Estimates for ideal, clean interfaces

Crystal  Theory  Remark  Interfacial work of separation [J/m²]
Tl(0001) on Ta-ended Ta2N(0001) (ε-Fe2N structure)  ML-predicted r2SCAN+rVV10  this method has passed no lab check, and failed one on pairs that react  2.3